# ML estimates for real and hypothetical materials

* orthorhombic N1 Nd1 O4 (Pcca): ML-r2SCAN+rVV10 shifted to the HSE06 gap (remark: 4f levels left out) estimated onset energy in excess of the band gap E_g 0.16 eV
* orthorhombic C2H7IN6 (Pna21): ML-r2SCAN+rVV10 shifted to the HSE06 gap estimated onset energy in excess of the band gap E_g 0.06 eV
* triclinic Be3 Hg3 Lu5 P3 Se9 (P1): ML-r2SCAN shifted to the HSE06 gap estimated onset energy in excess of the band gap E_g 0.35 eV
* K2SrNpSe4 (P2/m): ML-r2SCAN+rVV10 shifted to the HSE06 gap estimated onset energy in excess of the band gap E_g 0.30 eV
* monoclinic Ce1 K2 La2 S6 (C2/m): ML-r2SCAN+rVV10 shifted to the HSE06 gap estimated onset energy in excess of the band gap E_g 0.21 eV
* orthorhombic strontium lutetium oxide (SrLu2O4) (Pnma): ML-r2SCAN shifted to the HSE06 gap estimated onset energy in excess of the band gap E_g 0.57 eV
* orthorhombic Ac3 Cl4 Eu1 O4 (Pmm2): ML-r2SCAN+rVV10 shifted to the HSE06 gap estimated onset energy in excess of the band gap E_g 0.08 eV
* hexagonal As3 Ga2 K3 (P63/mmc): ML-r2SCAN+rVV10 shifted to the HSE06 gap estimated onset energy in excess of the band gap E_g 0.08 eV